Estimates for ideal, clean interfaces

## P63/mmc Ti3SiC2(0001) on P42/mnm RuO2(110)
ML-r²SCAN+rVV10 results
W_sep: 5.4 J/m²

## P63/mmc Ti(10-10) on C2/m Pt3Si(11-1)
ML-r²SCAN+rVV10 results
W_sep: 5.5 J/m²

## tetragonal YSi2(001)/YSi(001) stack
ML-r²SCAN+rVV10 results
W_sep: 1.9 J/m²

## A15 W(111)/Nb3Au(100) stack
ML-r²SCAN+rVV10 results
W_sep: 5.6 J/m²

## NiTe2(0001)/PtTe(0001) stack
ML-r²SCAN+rVV10 results
W_sep: 0.7 J/m²

## Ta2Te3(20-1)/NaHoS2(0001) stack
ML-r²SCAN+rVV10 results
remark: this method failed a lab check: work of separation
W_sep: 0.3 J/m²

## IrGe(001)/SrAl4O7(100) stack
ML-r²SCAN+rVV10 results
remark: this method failed a lab check: work of separation
W_sep: 0.8 J/m²

## LaRu2(100)/AlInN2(010) [wurtzite (10-10)] stack
ML-r²SCAN+rVV10 results
remark: this method failed a lab check: work of separation
W_sep: 2.9 J/m²

## YGe3(010)/InSb(110) stack
ML-r²SCAN+rVV10 results
remark: this method failed a lab check: work of separation
W_sep: 1.5 J/m²

## Pnnm RuSb2(110) on P63/mmc WSe2(0001)
ML-r²SCAN+rVV10 results
W_sep: 0.3 J/m²

## LuMg(100)/ZrGe2(010) stack
ML-r²SCAN+rVV10 results
W_sep: 3.7 J/m²

## TiSi2(010) [Fddd]/TaP(001) stack
ML-r²SCAN+rVV10 results
W_sep: 4.1 J/m²

## SiO2(101) [I-42d]/RhF3(0001) stack
ML-r²SCAN+rVV10 results
W_sep: 2.3 J/m²

## Na(100)/Ir3Ge7(100) stack
ML-r²SCAN+rVV10 results
W_sep: 1.4 J/m²

## RuO2(110)/PaAs(100) stack
ML-r²SCAN+rVV10 results
W_sep: 4.1 J/m²

## CuAu3(110)/Bi(01-12) stack
ML-r²SCAN+rVV10 results
W_sep: 1.5 J/m²

## NbSi2(10-10)/Nb2B3(010) stack
ML-r²SCAN+rVV10 results
W_sep: 4 J/m²

## P63/mmc Tc(0001) on P63/mcm Y5Ge3(0001)
ML-r²SCAN+rVV10 results
W_sep: 3.2 J/m²

## Hf3Si2(110)/P2O5(100) stack
ML-r²SCAN+rVV10 results
remark: this method failed a lab check: work of separation
W_sep: 1 J/m²

## hexagonal YSi2(10-10)/InN(10-10) stack
ML-r²SCAN+rVV10 results
remark: this method failed a lab check: work of separation
W_sep: 1.9 J/m²

## LaPb3(100)/ScRh3(100) stack
ML-r²SCAN+rVV10 results
W_sep: 3.2 J/m²

## TaN(11-20) [P-62m]/TiRu(110) stack
ML-r²SCAN+rVV10 results
W_sep: 3.9 J/m²

## C2/m AlWO4(20-1) on Pna21 MgGeN2(100)
ML-r²SCAN+rVV10 results
W_sep: 0.9 J/m²

## WC(10-10)/SrHg(110) stack
ML-r²SCAN+rVV10 results
W_sep: 2.2 J/m²

## Sc5Ge3(10-10)/CoAl(100) stack
ML-r²SCAN+rVV10 results
W_sep: 4.8 J/m²

## Fd-3m LaNi2(110) on Fm-3m Ag(111)
ML-r²SCAN+rVV10 results
W_sep: 2.4 J/m²

## Nb(110) on C(001) (diamond structure)
ML-r²SCAN+rVV10 results
remark: this method failed its lab check
W_sep: 4.3 J/m²

## I4/m Ti5Te4(100) on R-3c Zr3O(10-11)
ML-r²SCAN+rVV10 results
W_sep: 1.4 J/m²

## Sc2C(0001)/BaCu2O2(001) stack
ML-r²SCAN+rVV10 results
remark: this method failed a lab check: work of separation
W_sep: 2.5 J/m²

## LuIr2(111)/Ir2P(111) stack
ML-r²SCAN+rVV10 results
W_sep: 3.9 J/m²

## P63/m Nb3Se4(10-10) on R-3m PdCoO2(01-12)
ML-r²SCAN+rVV10 results
W_sep: 1.4 J/m²

## WSe2(0001)/SmSF(001) stack
ML-r²SCAN+rVV10 results
W_sep: 0.3 J/m²